Estimates, from a fitted model

Columns: ML-estimated Young's modulus [GPa]; ML-estimated bulk modulus [GPa]; ML-estimated linear thermal expansivity [10⁻⁶/K]; ML-estimated volume per atom V₀ [Å³]; ML-estimated formation enthalpy [eV/atom]
titanium vanadium carbide (Ti0.1V0.9C): 459 275 8 9.40 -0.56
YHfTaTiNbC5: 403 225 7.7 12.20 -0.85
Y0.94Ca0.06CrO3: 260 202 9 10.93 -3.21
intermetallic Nb9.7Fe3.3: 220 204 7.5 16.22 -0.05
intermetallic Pt3.9Rh0.1 (Fm-3m): 166 286 9 15.08 0.03
R-3m Nb3.69Co9.31: 262 224 9 12.56 -0.17
intermetallic NiSn2: 99 96 16 19.43 -0.24
Dy3Ho6TiV3O23: 172 138 6.7 12.97 -3.50
Pt3N0.99O0.11: 171 250 7.5 13.45 0.21
Yb2Er2Lu2Ge6O21: 168 146 4.2 13.03 -2.91
Ta0.1V0.9C: 464 291 8 9.47 -0.56
Nb3.59Ge0.41: 179 180 8 17.76 -0.16
Li8Zr3Al4Si4C4: 195 98 11 13.39 -0.48
tantalum aluminum osmium carbide (Ta2AlOs0.04C0.96): 292 221 7.6 14.20 -0.54
AlSV2: 189 135 11 14.08 -0.65
molybdenum tungsten carbide (Mo0.2W0.8C1.007): 639 391 4.2 10.35 -0.22